The numbers that follow are not calculations or measurements: all are machine-learned estimates of what the specified method would give. Some random noise has been added.

Our ML-HSE06 hybrid DFT estimate of the binding energy (neutral defects, isolated defects minus complex) for a Se–Zn defect pair (Se_{As}–Zn_{i}) in AlAs is 0.1 eV.
The table lists the ML-HSE06 hybrid DFT binding energy of the complex for neutral pair from neutral constituents (positive means attraction) for the Nb-Si pair (Nb_Ca–Si_F) in CaF2 (Fm-3m, cubic) as 2.5 eV.
Based on ML-HSE06 hybrid DFT, the complex binding energy (neutral defects, energy cost of separating the pair) for interstitial F adjacent to a La atom occupying a W lattice site in 2H-WS$_2$ (P6$_3$/mmc, no. 194) is estimated at about 1.2 eV.
The entry for a complex of Mn replacing Hf and vanadium at an interstitial site in tetragonal HfO4Si (I41/amd) records the ML-HSE06 hybrid DFT association energy (energy cost of separating the pair) for neutral defects as 9.0 eV.
Using ML-HSE06 hybrid DFT, we find that the Eb (neutral pair from neutral constituents, positive = bound) for interstitial N complexed with a Cl dopant on a Sb site (N_i–Cl_Sb) in gallium antimonide GaSb is 1.1 eV.
Going by ML-HSE06 hybrid DFT, the binding energy of the complex (neutral pair from neutral constituents, positive if bound) for a pair made of a Pd interstitial and Be replacing Zr in ordered Hf0.5Zr0.5O2 (Pc, ordered alloy) should be 6.5 eV.
For the binding energy (positive if they attract) (between neutral defects) of a nearest-neighbor Ge_Ga–V_In pair in CuAu-I ordered InGaAs2 (P-4m2, an ordered alloy), ML-HSE06 hybrid DFT yields 0.8 eV.
The predicted binding energy (positive if bound) for neutral defects for the vacancy-Sb pair (VTe–SbTe) in CdTe, using ML-HSE06 hybrid DFT, is 1.70 eV.
The predicted binding energy of the complex (neutral defects, positive = bound) for the complex formed by Co on the W site and F on the S site in 2H-WS2, using ML-HSE06 hybrid DFT, is 2.1 eV.
ML-HSE06 hybrid DFT | Cr on Al's site next to Mo on Al's site in wurtzite AlN (P63mc) | E_bind (neutral pair from neutral constituents, energy released on pairing) | about 1.05 eV
The ML-HSE06 hybrid DFT prediction for the E_bind (neutral defects, energy released on pairing) of Mo on B's site next to interstitial Zn in cubic BAs (F-43m) is 1.3 eV.
For interstitial N next to interstitial O in wurtzite ZnO (P63mc), the ML-HSE06 hybrid DFT association energy (positive = bound) for neutral defects is 3.0 eV.
For a system consisting of Ag on Si's site next to Ru on Si's site in 4H-SiC (P63mc), the ML-HSE06 hybrid DFT E_bind (neutral defects, positive if bound) is 1.0 eV.
Note that the ML-HSE06 hybrid DFT binding energy Eb (neutral pair from neutral constituents, energy released on pairing) for Cl on S's site next to Pt on Zn's site in zinc-blende ZnS (F-43m) is about 1.3 eV.
